* monoclinic Ni3Sn4(100) on top of cubic SrS(100): ML-r2SCAN+rVV10 with HSE06 band edges (remark: this method failed a lab check) n-type SBH 1.07 eV
* amorphous Ti0.9Nb0.1O1.25N0.53 on GaAs: ML-r2SCAN with hybrid band edges (remark: a learned potential made the glass; this method failed a lab check) band offset CBM(insulator) − CBM(semiconductor) 0.24 eV
* interface of CaHfO3 with Ba0.5Pb0.5Sn0.25Ti0.75O3, (001) orientation, at the in-plane lattice constant of AgNbO3: an ML model of a dielectric-dependent hybrid + spin-orbit coupling (remark: this method failed a lab check) band offset CBM(second layer) − CBM(first layer) -2.84 eV
* interface of CdSTe (Te content 37.5%) with AlAs, (001) orientation, at the in-plane lattice constant of GaSb: ML-HSE06 + spin-orbit coupling (remark: this method failed a lab check) band offset VBM(first layer) − VBM(second layer) -0.38 eV
* PbSb2O4 (space group No. 135), Te substituting for Sb, under the most favorable growth conditions for the defect: ML-r2SCAN with HSE06 band edges (remark: further charges may be stable) defect formation energy at mid-gap 0.92 eV
* InGaTe3 (space group No. 8): ML-r2SCAN+rVV10 E_form -0.39 eV/atom
* Si12H10Cl2N4Zn (space group No. 15): ML-HSE estimated bandgap energy 3.02 eV
* non-crystalline (SiO2)0.649(Al2O3)0.189(P2O5)0.162: ML-r2SCAN with HSE06's shift (remark: a learned potential made the glass; this method failed a lab check) estimated Tauc optical gap 7.18 eV
* HfSe3 (space group P21/m), As on Se's site: ML-DD-RSH-CAM (remark: further charges may be stable) donor level (+/0) above Ev 0.15 eV
* Ca4La3ZrZn8 (space group No. 123): ML-r²SCAN shear modulus 28.3 GPa
* tetragonal SrMoO4(001)/cubic ZnSe(110): ML-r2SCAN+rVV10 with HSE06 band edges band offset VBM(film) − VBM(substrate) -2.96 eV
* Ag24Sb7AsS32 (space group No. 8), (100) slab: ML-r²SCAN surface energy γ 0.23 J/m²
* La4Gd6Cd5Pd10 (space group No. 164): ML-r²SCAN estimated bandgap energy 0.00 eV
* KLaF4 (space group No. 62): ML-r²SCAN (remark: without LO-TO splitting) maximum zone-center phonon frequency (no LO-TO splitting) 406 1/cm
* BaNaMnNb2O10 (space group No. 1): ML-r²SCAN (remark: without LO-TO splitting) maximum zone-center phonon frequency (no LO-TO splitting) 939 1/cm
* PtSr gate electrode on HfO2, with 7 O/nm² at the interface: ML-r²SCAN (remark: a learned potential made the glass) unrelaxed W_sep 2.86 J/m²